Learned estimates of DFT results:

When In (101)/Al-terminated LiAlO2 (101) (γ-LiAlO2 type) is calculated with ML-r2SCAN+rVV10 (remark: this method failed a lab check), the work of interfacial separation per unit area is 0.91 J/m².